Estimates, from a fitted model

# ML-estimated atomic volume Ω [Å³]; ML-estimated thermal conductivity [W/(m K)]; ML-estimated energy of formation [eV per atom]; ML-estimated Debye temperature [K]
KPrSi0.85Ge0.15Te4: 34.8 0.66 -0.99 147
Cs₃Cr₃Co₂S₈: 24.4 1.32 -1.06 226
Gd₂SnPd₂: 22.0 14.1 -0.94 210
MnC10H8Br2 (space group P21): 12.65 2.74 -0.03 227
K₂RbYbF₆: 18.88 1.76 -3.54 279
CsLi0.19Rb0.81F2: 23.4 0.59 -2.90 195
Cu₄H₃Cl₃O₄: 12.82 2.79 -0.89 283
Y2Sn4N6C: 16.49 3.43 -0.52 333
ZnSiH12O6Cl6: 13.45 1.15 -1.24 261
Mn₂H₈Se₃Br₂O₁₂: 12.77 1.28 -1.10 274
KCl₀.₈₆Br₀.₁₄: 31.9 3.52 -2.24 219
Sr₁.₃₄Ba₀.₆₆CoO₂Cu₂S₂: 16.36 1.56 -1.62 268
KVI3: 36.1 0.78 -1.17 132
Te₁₄Cl₁₀F₂N₃: 28.0 0.83 -0.31 150
Mg₀.₉₅In₀.₀₅B₂: 9.85 96 -0.21 979
Ba₂TbVO₆: 15.65 2.37 -3.27 387
InHSO₅: 11.50 2.79 -1.59 367
MgSb2Se3.99O0.01: 26.7 0.92 -0.58 187
Ca₀.₀₂Cd₀.₉₈BiClO₂: 18.78 1.39 -1.35 207
Sn₀.₈P₀.₂: 26.1 16.6 -0.08 196
Sr₂Mn₂Se₂OF₂: 18.05 1.78 -2.53 257
CCrH6KN3Te3: 17.90 1.43 -0.32 191
Ta₂Mn₉Sb₈: 19.52 5.4 -0.21 237
BH₅V₅NOF₃ (space group P1̄, No. 2): 9.04 2.42 -1.40 503
SmSBr: 28.3 1.28 -2.32 196
EuSi₃Fe₂H₃O₉: 11.62 2.69 -2.34 451
CaSnP (space group P6₃mc, No. 186): 25.7 16.4 -0.83 276
HoAl₅Co₃: 14.83 23.0 -0.50 489
Rb₂TiPt₃O₉: 14.68 3.18 -1.47 296
Ce₃Ag₂C₂N₃: 16.65 2.86 -0.88 286
As₂Se₂O₉: 13.44 4.21 -1.15 347
NaCdV2F8: 12.93 1.76 -2.99 362